Machine-learning estimates, not calculations

zinc-blende GaP, vacancy on the P sublattice and a single F atom replacing P on neighbouring sites by ML-HSE06 => binding energy (positive if they attract) (F_P(0) + v_P(+1) → F_P–v_P(+1)) 1.26 eV
4H-SiC, Ag replacing a C atom paired with a C interstitial by estimated HSE06 => charge-neutral pair binding energy 3.33 eV
diamond (C), Au at a C site paired with a P atom occupying a C site by ML-estimated HSE06 => pair binding energy at total charge -1 3.04 eV
beta-Si3N4, substitutional Zr on the Si site and the Y_Si substitutional defect side by side by ML-estimated HSE06 => binding energy evaluated at the conduction band's bottom -0.95 eV
zinc-blende GaAs, Cu_Ga-C_i pair by estimated HSE06 => binding energy with the Fermi level at the valence band's top 1.24 eV
monoclinic HfO2, Mn on the Hf sublattice directly beside a single Sn atom replacing Hf by ML-predicted HSE06 => binding energy (positive if they attract) (Mn_Hf(+2) + Sn_Hf(0) → Mn_Hf–Sn_Hf(+2)) 0.12 eV
cubic BAs (F-43m), C on As's site next to interstitial F by ML-predicted HSE06 => binding energy (positive if they attract) (C_As(-1) + F_i(+1) → C_As–F_i(0)) 1.48 eV
α-quartz SiO2, Ga on Si's site next to Y on Si's site by ML-estimated HSE06 => pair binding energy (Ga_Si(-1) + Y_Si(0) → Ga_Si–Y_Si(-1)) 0.61 eV
crystalline InGaZnO4, with Ga and Zn ordered in rows, W substituting for In beside Hf on the Zn site by estimated HSE06 => binding energy of the pair in charge state +4 -0.93 eV
θ-Al2O3, La_Al-Si_Al complex by estimated HSE06 => binding energy (Fermi level at the conduction band's bottom) 0.6 eV
monoclinic ZrO2, Sc_Zr substitution paired with a cobalt atom at an interstitial site by ML-estimated HSE06 => binding energy associated with Sc_Zr(-1) + Co_i(0) → Sc_Zr–Co_i(-1) 0.26 eV
2H-AlN, In_Al-W_Al pair by ML-predicted HSE06 => charge-conserving binding energy for In_Al(0) + W_Al(-1) → In_Al–W_Al(-1) 0.13 eV
hafnon (HfSiO4), In on Si's site next to N on O's site by surrogate HSE06 => binding energy of the complex formed via In_Si(-1) + N_O(+1) → In_Si–N_O(0) 1.18 eV
2H-MoS2, titanium substituting for molybdenum next to titanium in place of one molybdenum atom by ML-HSE06 => binding energy of the -3 complex -0.69 eV
rutile SnO2, single Ni interstitial directly beside a single P atom replacing Sn by ML-estimated HSE06 => binding energy with pair and constituents neutral 0.75 eV
hexagonal La2O3, Hf on La's site next to Hf on La's site by ML-predicted HSE06 => binding energy (positive if they attract) (Hf_La(-1) + Hf_La(+1) → Hf_La–Hf_La(0)) 0.5 eV
diamond-cubic Ge (Fd-3m), complex of Au in place of one Ge atom and a Na_i interstitial by ML-HSE06 => binding energy in the neutral charge state 1.05 eV
HfZrO4 (Pc), N on O's site next to interstitial O, an ordered alloy by ML-estimated HSE06 => Fermi-level-dependent binding energy at the host's own trapped hole's level 0.79 eV
rock-salt MgO, Mn_Mg-Se_O complex by ML-HSE06 => energy released by the reaction Mn_Mg(+2) + Se_O(0) → Mn_Mg–Se_O(+2) 0.86 eV
wurtzite GaN, As_Ga-Cu_i pair by ML-predicted HSE06 => pair binding energy for a Fermi level at the valence band's top -1.47 eV
B3 AlAs, O on the As sublattice with the As monovacancy as its nearest neighbour by surrogate HSE06 => binding energy with the Fermi level at mid-gap 0.73 eV
zinc-blende GaSb, 1NN complex of F at a site normally held by Sb with Mg at a site normally held by Ga by ML-HSE06 => neutral-state association energy 1.53 eV
wurtzite BeO (P63mc), complex of boron at a beryllium site and chlorine at an oxygen site by ML-predicted HSE06 => binding energy (positive if they attract) (Fermi level at the valence band's top) -0.43 eV
β-Ga2O3, single Sc atom replacing Ga in the first coordination shell of Cd substituting for Ga by ML-estimated HSE06 => binding energy (positive if they attract) (between neutral defects) 0.07 eV